Estimated by a model fitted to DFT

According to ML-estimated r2SCAN+rVV10, HfRu (100) on a Co2FeGa (100) substrate has a W_sep of 4.73 J/m2.
At the ML-estimated r2SCAN+rVV10 level, ZrAl3 (001) on a t-HfO2 (001) substrate (remark: this method failed a lab check: work of separation) shows a W_sep of 1.48 J/m2.
At the ML-estimated r2SCAN+rVV10 level, GdScO3 (100) on a tetragonal BaTiO3 (110) substrate shows a W_sep of 2.7 J/m2.
At the ML-estimated r2SCAN+rVV10 level, Ti5Si3 (10-10) on a TiAl (110) substrate shows a W_sep of 3.51 J/m2.
At the ML-estimated r2SCAN+rVV10 level, RuAl (111) on a LaSeF (0001) substrate (remark: this method failed a lab check: work of separation) shows a W_sep of 1.54 J/m2.
At the ML-estimated r2SCAN+rVV10 level, V5Si3 (100) on a TiN (100) substrate shows a W_sep of 2.73 J/m2.
At the ML-estimated r2SCAN+rVV10 level, TaTe4 (110) on a TiSi2 (001) (Cmcm) substrate shows a W_sep of 0.73 J/m2.
At the ML-estimated r2SCAN+rVV10 level, CoGa (110) on a Ba3MgNb2O9 (10-12) substrate (remark: this method failed a lab check: work of separation) shows a W_sep of 1.15 J/m2.
According to ML-estimated r2SCAN+rVV10, CaF2 (110) on a BaMg2As2 (0001) substrate has a W_sep of 1.01 J/m2.
According to ML-estimated r2SCAN+rVV10, Fm-3m PaAs(100) on F-43m GaN(110) (remark: this method failed a lab check: work of separation) has a W_sep of 1.69 J/m2.
At the ML-estimated r2SCAN+rVV10 level, CuInS2 (101) on a KCuO2 (110) substrate shows a W_sep of 0.69 J/m2.
According to ML-estimated r2SCAN+rVV10, SrCaGe (101) on an OsP2 (001) substrate has a W_sep of 2.29 J/m2.
At the ML-estimated r2SCAN+rVV10 level, Pm-3m TmMg(100) on Cmcm CrB(010) shows a W_sep of 3.76 J/m2.
At the ML-estimated r2SCAN+rVV10 level, VRh3 (111) on a Pt (100) substrate shows a W_sep of 4.82 J/m2.
At the ML-estimated r2SCAN+rVV10 level, Pm-3m ScRh3(111) on Fdd2 PtF4(100) (remark: this method failed a lab check: work of separation) shows a W_sep of 2.89 J/m2.
At the ML-estimated r2SCAN+rVV10 level, Au (001) in contact with MgWO4 (010) (wolframite structure) (remark: this method failed a lab check: a work of adhesion's change between two substrates) shows a W_sep of 0.57 J/m2.
At the ML-estimated r2SCAN+rVV10 level, MgTa2O6 (100) on an AgInO2 (01-12) substrate shows a W_sep of 0.76 J/m2.
According to ML-estimated r2SCAN+rVV10, PtSn (10-10) on a BaWO4 (001) substrate (remark: this method failed a lab check: work of separation) has a W_sep of 0.46 J/m2.
At the ML-estimated r2SCAN+rVV10 level, InGaN2 (100) [wurtzite (11-20)] on a B6P (01-12) substrate shows a W_sep of 3.53 J/m2.
According to ML-estimated r2SCAN+rVV10, CuSe2 (101) on a HfSiO4 (110) substrate (remark: this method failed a lab check: work of separation) has a W_sep of 0.28 J/m2.
According to ML-estimated r2SCAN+rVV10, ScSb (100) on an Y5Si3 (10-10) substrate has a W_sep of 1.72 J/m2.
According to ML-estimated r2SCAN+rVV10, Fe4N (100) on a CuMnAs (100) substrate has a W_sep of 3.34 J/m2.
At the ML-estimated r2SCAN+rVV10 level, Fddd TiSi2(001) on R-3m B13C2(0001) shows a W_sep of 3.5 J/m2.
According to ML-estimated r2SCAN+rVV10, Pbcn V2C(111) on P-3m1 Ta2C(01-11) has a W_sep of 4.48 J/m2.